# Machine-learning estimates for materials that may not exist (not first-principles results)

[ML-r2SCAN+rVV10 with HSE06 band edges] Pnma NiSi(001) on P4/nmm BiOF(001) (remark: this method failed a lab check): electron barrier = 0.3 eV
[ML-r²SCAN] Al2Cu2La2MgO12Po2 in P-1: energy of formation = -2.3 eV per atom
[ML-r2SCAN+rVV10] ThZrSe4 in P2/m: bulk modulus = 29 GPa
[ML-r2SCAN with HSE06 band edges] Ti3Ga on top of SiGe (100) (remark: this method failed a lab check): electron barrier = 0.5 eV
[ML-r²SCAN] Sc3PtCu2O3 in P-4m2: resistivity at 300 K = 25 μΩ cm
[ML-r2SCAN+rVV10] As4CaGa2Si in I-42m, (101)-oriented surface: surface energy = 0.7 J/m²
[ML-r2SCAN+rVV10] film of I41md NbAs (103) on Fm-3m Ni (111) (remark: this method failed a lab check): work of separation = 3.1 J/m²
[ML-r²SCAN] glassy W-Y (45 at.% Y, balance W) (remark: a learned potential made the glass; the modulus is about 15% above a fully relaxed glass's): Young's modulus = 73 GPa
[ML-HSE06] Y2Si2O7 in P21/c, V on Y's site (remark: further charges may be stable): transition level above valence band (0/-1) = 4.3 eV
[ML-r2SCAN+rVV10] BaSe4W in Pnma: mean electron mass = 1.3 electron masses
[ML-r2SCAN+rVV10 with HSE06 band edges] film of Fm-3m Ir (111) on P-31m SrSb2O6 (11-20) (remark: this method failed a lab check): electron barrier = 1.6 eV
[ML-r²SCAN] F6Rb2Sn in P42/mnm, 300 K: isotopically pure lattice thermal conductivity = 0.8 W/(m K)